Surrogate-model predictions

With estimated r²SCAN+rVV10, we obtain for Pm-3m SrTl(110) on I-42d AgInS2(110) (remark: this method failed a lab check: work of separation) a work of separation of 1.47 J/m².

With estimated r²SCAN+rVV10, we obtain for NbTe2 (10-1) covered by Nb3Al2C (100) a work of separation of 1.93 J/m².

Calculations on Nb5N6 (10-10) covered by Ir3Si (001) with estimated r²SCAN+rVV10 yield a work of separation of 4.66 J/m².

With estimated r²SCAN+rVV10, we obtain for AuSn (10-11) covered by LaSe (100) a work of separation of 1.68 J/m².

With estimated r²SCAN+rVV10, we obtain for Ag2BaSnS4 (100) covered by AlB2-type YSi2 (11-20) (remark: this method failed a lab check: work of separation) a work of separation of 0.99 J/m².

Calculations on Bi2Se3 (0001) covered by Co2FeAl (111) with estimated r²SCAN+rVV10 (remark: this method failed a lab check: work of separation) yield a work of separation of 1.75 J/m².

Calculations on KrF2 (112) covered by Ta3B2 (111) with estimated r²SCAN+rVV10 (remark: this method failed a lab check: work of separation) yield a work of separation of 6.61 J/m².

Calculations on Ba4Sb2O (001) covered by PdCu3 (100) with estimated r²SCAN+rVV10 (remark: this method failed a lab check: work of separation) yield a work of separation of 1.54 J/m².